Crystal & Symmetry & Theory & Remark & Result \\
\hline
La4Th6C7 & P4/nmm & ML-GGA-PBEsol & - & electrical resistivity at 300 K 105 μΩ·cm \\
As2Te3(201) [C2/m] grown on Cu2MgSiSe4(110) [Pmn2_1] & - & ML-r2SCAN+rVV10 & this method failed a lab check & work of separation (WoS) 0.25 J/m2 \\